Surrogate-model predictions

compound, space group, case, functional, remark, result
wurtzite ZnO, -, Nb_Zn substitutional defect paired with Sc substituting for Zn at nearest-neighbour distance, ML-HSE06, -, binding energy (positive if they attract) (Nb_Zn(+3) + Sc_Zn(+1) → Nb_Zn–Sc_Zn(+4)) -1.26 eV
rutile (TiO2), -, vacant O site in the first coordination shell of the Cu_i defect, ML-HSE06, shallow levels aren't counted, transition level above valence band (+3/+1) 2.86 eV
quartz-type GeO2, -, single Hf atom replacing Ge directly beside In at a site normally held by Ge, ML-predicted HSE06, -, stabilization energy of the pair in Hf_Ge(0) + In_Ge(0) → Hf_Ge–In_Ge(0) 0.3 eV
InP, F-43m, "C_P–V_P pair, q = -2, zinc-blende", ML-estimated r2SCAN, -, migration energy 2.12 eV
2H-WSe2, P63/mmc, oxygen atom at an interstitial site beside a beryllium interstitial, ML-estimated HSE06, -, charge-conserving binding energy for Be_i(0) + O_i(0) → Be_i–O_i(0) 1.58 eV
SiC, F-43m, "P migration by the interstitial mechanism, 3C, charge -1", surrogate r2SCAN, -, activation energy for migration 1.58 eV
α-Al2O3, -, Ag_Al-Ag_Al complex, ML-predicted HSE06, -, reaction energy gain for Ag_Al(-2) + Ag_Al(-2) → Ag_Al–Ag_Al(-4) -1.38 eV
Si2N2O, Cmc21, "interstitial Fe diffusion, orthorhombic, charge +3", estimated HSE06, -, migration enthalpy 0.7 eV
MgO, Fm-3m, "interstitial Ge in charge state +4, rock-salt", surrogate HSE06, -, migration barrier 2.11 eV
bixbyite In2O3, -, Cd-on-In substitution and C at a site normally held by In on neighbouring sites, ML-HSE06, -, binding energy evaluated at the host's own trapped hole's level 0.63 eV
β-Si3N4, -, substitutional Ca on the Si site with the Si vacancy as its nearest neighbour, ML-estimated HSE06, -, binding energy (positive if they attract) (between neutral defects) 3.31 eV
monoclinic HfO2, P21/c, barium-for-hafnium substitution neighboring the vanadium interstitial, estimated hybrid DFT (HSE06), -, E_b (positive = bound) for Ba_Hf²⁻ + vanadium_i²⁺ -> (Ba_Hf-vanadium_i)⁰ 1.41 eV
α-quartz SiO2, -, arsenic in place of one silicon atom next to a scandium atom occupying a silicon site, ML-predicted HSE06, -, binding energy (positive if they attract) (As_Si(+1) + Sc_Si(0) → As_Si–Sc_Si(+1)) 0.58 eV
zinc-blende GaAs, -, one Sn atom in place of a host Ga atom paired with Ta on the Ga sublattice at nearest-neighbour distance, estimated HSE06, shallow levels aren't counted, CBM-referenced depth of ε(+3/+2) 1.03 eV
GaSb, F-43m, "vacancy-mediated W_Ga (V_Ga partner) carrying total charge -1, zinc-blende", estimated r2SCAN, -, energy barrier for diffusion (excluding formation) 1.87 eV
HfZrO4, Pc, "N on O's site next to Na on Zr's site, an ordered alloy", ML-predicted HSE06, shallow levels aren't counted, transition level below conduction band (+2/+1) 3.94 eV